To the reader: each result here is what a machine-learned model estimates the named functional would give, not a calculation or measurement. Some random noise has been added.

Density functional theory with ML-estimated HSE puts the binding energy (positive if they attract) (between neutral defects) for the complex formed by a N interstitial defect and a Pt interstitial defect in cassiterite (SnO2) at about 3.3 eV.
The ML-estimated HSE data give the binding energy (positive means attraction) for neutral defects for a vacancy–carbon defect pair (V_Ti–C_Ti) in anatase TiO2 as 0.7 eV.
If ML-estimated HSE is used for the F–Bi complex (F_N–Bi_B) in cubic BN (#216), the resulting E_bind for neutral pair from neutral constituents (positive means attraction) is 1.5 eV.
Property: complex binding energy (positive means attraction) for neutral defects; system: O-site F next to O-site F (F_O–F_O) in α-quartz GeO2; ML-estimated HSE value: 0.4 eV.
Going by ML-estimated HSE, the binding energy of the complex (neutral pair from neutral constituents, positive if bound) for interstitial F next to interstitial Zr in rutile GeO2 (P42/mnm) should be 4.9 eV.
The ML-estimated HSE prediction for the Eb for neutral defects (energy cost of separating the pair) of the (Va_Sr + Sn_Ti) complex in tetragonal strontium titanium oxide is 0.0 eV.
For reference, the ML-estimated HSE association energy for neutral defects (positive means attraction) for the Br_C–Bi_C complex in 4H-CSi is -0.30 eV.
